Q: What does ML-r2SCAN meta-GGA give for Rb2Al2W3TeO16 (Cmm2, No. 35)?
A: The shear elastic modulus is 84 GPa.